crystal  space group  theory  K$_{0}$ [GPa]
La3Y2Ga10Pd10  P4/nmm  ML-r2SCAN  108
AgCdSb  F-43m  ML-r²SCAN+rVV10  69
RhCa$_{4}$Sn$_{5}$  P4/mmm, tetragonal  ML-r2SCAN  50
Rb2(SH)I  P21/m  ML-r²SCAN+rVV10  13
NbV$_{3}$(PO$_{4}$)$_{6}$  P1, triclinic  ML-r²SCAN+U  65
NaPt$_{2}$IrSe$_{6}$  P6$_{3}$/mcm, hexagonal  ML-r²SCAN+rVV10  40
Ta$_{2}$Se$_{3}$  P2$_{1}$/m, monoclinic  ML-r²SCAN+rVV10  81
HfGe$_{2}$  P6$_{2}$22, hexagonal  ML-r²SCAN+rVV10  130
Sr$_{3}$HfF$_{10}$  Cmcm, orthorhombic  ML-r2SCAN  79
CaBe$_{3}$O$_{4}$  Pmn2$_{1}$, orthorhombic  ML-r2SCAN  163
Sc3AsS2  R-3m  ML-r2SCAN  100
La6Sc12Ge14Ir19Ru3  P63/mmc  ML-r2SCAN  159
hexagonal LaYZn₂Ge₂  P6₃/mmc, #194  ML-r2SCAN  80
Cr3Pt2Al3  P4  ML-r2SCAN  142
CrPd$_{6}$Zn$_{5}$  Cmmm, orthorhombic  ML-r2SCAN  157
Ac$_{3}$Si$_{6}$N$_{11}$  P-1, triclinic  ML-r2SCAN  155
La$_{3}$BO$_{6}$  I4$_{1}$/a, tetragonal  ML-r2SCAN  136
AlNbN$_{2}$  P6$_{3}$mc, hexagonal  ML-r2SCAN  262
Ti$_{2}$O$_{3}$(SO$_{4}$)  Pm, monoclinic  ML-r²SCAN+rVV10  85
K$_{4}$Ba$_{3}$GeSb$_{2}$Br$_{12}$  P2$_{1}$, monoclinic  ML-r2SCAN  15
Ba$_{7}$GdSi$_{3}$O$_{4}$  Pm, monoclinic  ML-r²SCAN+rVV10  43
Ag2MgGeTe4  R-3m  ML-r²SCAN+rVV10  57
ordered Sn$_{0.6}$Ge$_{0.4}$S  Pmma, orthorhombic  ML-r²SCAN+D4  28
Ba$_{4}$Mg$_{24}$Tl$_{35}$  P1, triclinic  ML-r2SCAN  36